Estimates, from a fitted model

# ML-estimated room-temperature thermal conductivity [W/(m K)]; ML-estimated rigidity [GPa]
Dy12Cd5Ge2O27, 2.14 57
La<sub>2</sub>MgCd<sub>2</sub>Cl<sub>12</sub>, 0.74 13.4
RbBaNb3Al2O12, 1.45 55
La<sub>3</sub>LuTe<sub>6</sub>, 0.84 25.8
Ca<sub>3</sub>Ni<sub>3</sub>P<sub>4</sub>O<sub>16</sub> (C2/c, monoclinic), 3.97 55
Cs<sub>3</sub>Bi<sub>2</sub>Br<sub>6</sub>Cl<sub>3</sub>, 0.220 7.3
Zn0.9Be0.1S, 6.2 35.2
PF<sub>3</sub> (phosphorus trifluoride) (P6<sub>3</sub>, hexagonal), 1.67 3.67
NiSn<sub>2</sub>P<sub>3</sub>, 17.1 43.4
YbPd<sub>2</sub>Sb<sub>2</sub>, 16.5 23.9
Cd2Si3, 10.9 28.8
Tl<sub>3</sub>Sn<sub>2</sub>SbSe<sub>7</sub>, 0.392 11.3
Sr2Mn9ZnAs8, 2.57 33.9
ZnS<sub>2</sub>N<sub>0.2</sub>O<sub>6</sub>F<sub>1.8</sub>, 1.71 15.6
Rb<sub>3</sub>AsS<sub>3</sub>, 0.75 7.6
SiO (silicon monoxide), 15.9 35.9